Y3Sc4Ni3Ag3B12 (R-3m) / ML-r2SCAN / spectral width of the indefinite-permittivity range 0.000 eV
Y2Sc2BiSbS2 (Pmm2) / ML-r2SCAN / spectral width of the indefinite-permittivity range 0.000 eV
Nd2Zn3Fe11Ge10 (Fmm2) / ML-r2SCAN / spectral width of the indefinite-permittivity range 0.000 eV
Sr2Pt4AuSi3 (P-4m2) / ML-r2SCAN / spectral width of the indefinite-permittivity range 0.000 eV
Mg2ZrNi3Al3 (Amm2) / ML-r2SCAN / spectral width of the indefinite-permittivity range 0.000 eV
Mg4Sc2In12Ni9Ir3 (Cmm2) / ML-r2SCAN / spectral width of the indefinite-permittivity range 0.000 eV
Y3Ga2Ca (P-3m1) / ML-r2SCAN / spectral width of the indefinite-permittivity range 0.000 eV
La2Pd3AlGa4 (P-4m2) / ML-r2SCAN / spectral width of the indefinite-permittivity range 0.000 eV